| Crystal | Symmetry | Method | E(next same-spin CB) − E(lowest CB) [eV] |
|---|---|---|---|
| Cl8 Cu2 K1 Mn1 | P-1 | ML-r2SCAN+U+rVV10 | 0.8 |
| ordered Cs0.5K0.5NpCO5 | I4cm | ML-DFT (r2SCAN) | 0.0 |
| Eu2MoH12Se12O19 | P-1 | ML-r2SCAN+rVV10 | 0.0 |
| Br6 Cl3 Ge1 Tl1 V2 | Pna2_1 | ML-r2SCAN+rVV10 | 0.0 |
| C6H12CuN8O4 | P-1 | ML-r2SCAN+rVV10 | 1.0 |
| Ac3Al2VO9 | P21/c | ML-r2SCAN+U | 0.4 |
| Mg2 Mn3 Mo5 S30 Sr10 | P-1 | ML-r2SCAN+U | 0.0 |
| MnAsO2 | P1 | ML-r2SCAN+U | 0.3 |
| Li3Mg12FeO16 | Im-3m | ML-r2SCAN+U | 0.0 |
| Ga2 Ir1 O10 Se2 | C2 | ML-DFT (r2SCAN) | 0.7 |
| Ca3 Co1 O9 Pb2 | F-43m | ML-r2SCAN+U | 0.3 |
| Co1 O5 Re1 | P2_1/m | ML-r2SCAN+rVV10 | 0.0 |
| Co1 Fe1 Ga2 O6 | C2/c | ML-r2SCAN+U | 0.0 |
| Tl2OsI2F4 | C2/m | ML-r2SCAN+rVV10 | 0.0 |
| Ag1 Ba1 C4 Ce2 Na1 O12 | P6_3/mmc | ML-r2SCAN+U | 0.0 |
| Ca1 F6 Ni1 Zn1 | P-31c | ML-r2SCAN+U | 0.0 |